These calculated values have been blurred a little, so none is exact

Crystal & Space group & System & Method & Remark & Result \\
\hline
α-Al$_{2}$O$_{3}$ & R-3c, #167 & F substituting for O adjacent to F substituting for O (FO–FO) & approximate hybrid DFT (HSE06) & - & binding energy (positive if they attract) (F_O(+1) + F_O(+1) → F_O–F_O(+2)) -0.14 eV \\
hexagonal GaN & - & Be in an interstitial position adjacent to Al substituting for Ga (Be$_{\mathrm{i}}$–Al$_{\mathrm{Ga}}$) & approximate hybrid DFT (HSE06) & - & binding energy (positive if they attract) (between neutral defects) -0.31 eV \\
HfO2 & Pca21 & vacancy of O next to interstitial H & approximate hybrid DFT (HSE06) & the atom fills the vacancy & binding energy (positive if they attract) (between neutral defects) 2.37 eV \\
monoclinic ZrO$_{2}$ & P2$_{1}$/c, #14 & La substituting for Zr adjacent to F substituting for O (LaZr–FO) & approximate hybrid DFT (HSE06) & - & binding energy (positive if they attract) (F_O(+1) + La_Zr(0) → F_O–La_Zr(+1)) 0.59 eV \\
β-Si$_{3}$N$_{4}$ & - & Mg substituting for Si adjacent to C substituting for N (MgSi–CN) & approximate hybrid DFT (HSE06) & C_N–Mg_Si can rearrange into a lower defect & binding energy (positive if they attract) (C_N(-1) + Mg_Si(-2) → C_N–Mg_Si(-3)) -2.05 eV \\